Properties predicted by machine learning for materials that may not exist (not calculations).

## a-Te₆₁Ga₂₁Sb₁₈
ML-r²SCAN results
remark: a learned potential made the glass
dielectric constant κ (static): 26.5

## ordered K₀.₅Na₁.₅ZnTe₂ (space group P1)
ML-HSE06 results
predicted bandgap: 2.54 eV